Cu2 Ge1 S2 Se2 Zn1 [#31] by ML-DFT-r2SCAN → size of hydrostatic d 0.43 pC/N
Ca5 Mg1 Te6 [#12], N replacing Te, at the allowed chemical potentials that minimize its formation energy by ML-r²SCAN+rVV10 with HSE06 band edges (remark: further charges may be stable) → formation energy with Fermi level at valence band top (charge +2) 3.00 eV